Surrogate-model predictions

{"formula": "hexagonal NbN(10-12) deposited on rhombohedral RbIO3(11-20)", "xc": "ML-r2SCAN+rVV10", "remark": "this method failed a lab check: work of separation", "interfacial work of separation [J/m2]": 4.61}
{"formula": "bcc Nb(110) deposited on wurtz-stannite Cu2ZnSiS4(010)", "xc": "ML-r2SCAN+rVV10", "remark": "this method failed a lab check: work of separation", "interfacial work of separation [J/m2]": 1.95}
{"formula": "Mg(0001)–IrO2(110) (rutile type) interface", "xc": "ML-r2SCAN+rVV10", "remark": "this method has passed no lab check, and failed one on pairs that react", "interfacial work of separation [J/m2]": 3.58}
{"formula": "Ruddlesden-Popper Ca3Ti2O7(100) deposited on cubic CsPbCl3(100)", "xc": "ML-r2SCAN+rVV10", "interfacial work of separation [J/m2]": 0.88}
{"formula": "fcc Pt(100) deposited on monoclinic TaS3(10-1)", "xc": "ML-r2SCAN+rVV10", "interfacial work of separation [J/m2]": 1.46}
{"formula": "Y(0001)–YAlO3(010) (orthorhombic perovskite type) interface", "xc": "ML-r2SCAN+rVV10", "remark": "this method failed a lab check: a work of adhesion's change between two substrates", "interfacial work of separation [J/m2]": 3.16}
{"formula": "Ba(110)–ZrN(001) (rock salt type) interface", "xc": "ML-r2SCAN+rVV10", "remark": "this method has passed no lab check, and failed one on pairs that react", "interfacial work of separation [J/m2]": 0.98}
{"formula": "hexagonal Cd(0001) deposited on cubic ZrO2(110)", "xc": "ML-r2SCAN+rVV10", "remark": "this method failed a lab check: work of separation", "interfacial work of separation [J/m2]": 0.68}
{"formula": "hexagonal Re(0001) deposited on rhombohedral Sb2TeSe2(0001)", "xc": "ML-r2SCAN+rVV10", "remark": "this method failed a lab check: work of separation", "interfacial work of separation [J/m2]": 1.47}
{"formula": "Pb(111)–Pd2Si(11−21) (Fe2P type) interface", "xc": "ML-r2SCAN+rVV10", "remark": "this method has passed no lab check, and failed one on pairs that react", "interfacial work of separation [J/m2]": 1.57}
{"formula": "trigonal SiTe2(0001) deposited on monoclinic ZrS3(001)", "xc": "ML-r2SCAN+rVV10", "remark": "this method failed a lab check: work of separation", "interfacial work of separation [J/m2]": 0.24}
{"formula": "tetragonal Nb5Si3(110) deposited on orthorhombic Si2N2O(110)", "xc": "ML-r2SCAN+rVV10", "remark": "this method failed a lab check: work of separation", "interfacial work of separation [J/m2]": 2.91}